crystalline WTiN2 on amorphous HfSiO4 with 7 O/nm² between them / ML-r2SCAN (remark: a learned potential made the glass) / unrelaxed W_sep 2.79 J m⁻²
SrMg2 in P6_3/mmc / ML-r2SCAN / electron-phonon resistivity at 300 K 21.4 uOhm cm
Mg7Ag6Ge2Pt in C2/m / ML-PBEsol / predicted band-gap energy 0.00 eV
Ru2MnGa in Fm-3m / ML-r2SCAN / bare plasma frequency ωpl 2.94 eV
EuHf6MoO16 in P-3 / ML-HSE06 / predicted band-gap energy 1.11 eV
Tl3Cu2Br2Cl5 in I4/mmm / ML-r2SCAN+rVV10 / ΔEf -0.91 eV per atom
BaCr2O4 in Pmmn / ML-r2SCAN+U (remark: without LO-TO splitting) / highest optical phonon frequency at Γ 648 cm^-1
Ni3TiSe2S2 in Cmm2 / ML-r2SCANh (remark: without LO-TO splitting) / highest optical phonon frequency at Γ 419 cm^-1
MoCo5Pt3 in R-3m, (0001)-oriented surface / ML-RPBE / ΔE_OH* (RPBE) 1.04 eV
Pd5ZnP in Pbca / ML-r2SCAN, quasi-harmonic to first order / r²SCAN orientation-averaged coefficient of linear thermal expansion at 300 K 12.8 ×10⁻⁶ K⁻¹
TaY2Ir in P42/mmc / ML-r2SCAN / B0 105 GPa
Mo(110) on Ni2B(101) (CuAl2 structure) / ML-r2SCAN+rVV10 (remark: this method failed a lab check) / ideal work of separation 4.96 J m⁻²
interface between Al3Sc(111) and HfC(110) / ML-r2SCAN+rVV10 (remark: this method failed a lab check) / ideal work of separation 3.90 J m⁻²
InSbSe4 in P2/m / ML-PBEsol / shear modulus μ 16.6 GPa
HgBe4TeSe3 in R-3 / ML-r2SCAN / r2SCAN-calculated ε_inf 6.83
Ca6LaSb2H9 in C2 / ML-GW (G0W0@r2SCAN) / predicted band-gap energy 2.21 eV
Tl3AsSe3 in R3m, neutral Tl vacancy, Tl-rich / ML-r2SCAN / formation energy E_f 1.21 eV
Mo on AlAs(001) / ML-r2SCAN / interfacial energy 1.58 J m⁻²
NaY5Zn2Br2O9 in P-1 / ML-HSE06 / predicted band-gap energy 4.64 eV
CrSnAs in Fddd, Sn migration by the vacancy mechanism, path: the easiest / ML-r2SCAN on a learned potential's paths / migration barrier 0.62 eV
In(101) on LaScO3(100) (orthorhombic perovskite structure) / ML-r2SCAN+rVV10 with HSE06 band edges / n-type barrier height 2.09 eV
Bi2MgSe4 in R-3m, Sn_Bi, under the most favorable growth conditions for the defect / ML-r2SCAN+rVV10 with HSE06 band edges (remark: further charges may be stable) / defect formation enthalpy with the Fermi energy at midgap 0.20 eV
SrHfO3/CaHfO3 on SrHf0.25Sn0.75O3(001) / an ML model of a dielectric-dependent hybrid+SOC (remark: this method failed a lab check) / conduction band offset (CaHfO3 relative to SrHfO3) 0.32 eV
CaSO4 in I4_1/a, Ca_i / ML-r2SCAN with HSE06 band edges (remark: further charges may be stable) / (+/0) level relative to the valence band maximum 5.14 eV
amorphous Al65Si18Ta17 oxide / ML-r2SCAN (remark: a learned potential made the glass) / energy of formation (E_form) -3.04 eV per atom
Rb2TeF8 in Imm2, T = 300 K / ML-r2SCAN / lattice contribution to thermal conductivity in the isotopically pure limit 0.52 W/m·K
LaC in Pnma, (001) surface / ML-r2SCAN / work function φ 2.49 eV
Ge/InxAl1−xP (x = 0.375) interface, pseudomorphic on GaP(001) / ML-HSE06+SOC (remark: this method failed a lab check) / valence band offset (Ge relative to In0.375Al0.625P) 1.49 eV
interface between MgSi and amorphous Al2O3, interfacial oxygen 4.5 nm⁻² / ML-r2SCAN (remark: a learned potential made the glass) / unrelaxed W_sep 2.78 J m⁻²
Y5GeTe4 in I4/m / ML-r2SCAN / electron-phonon resistivity at 300 K 33.2 uOhm cm
SnO2(100)/ScTaO4(010) / ML-r2SCAN+rVV10 with HSE06 band edges / valence band offset (SnO2 relative to ScTaO4) -0.31 eV
BaCaPF in R-3m / ML-r2SCAN / shear modulus μ 22.9 GPa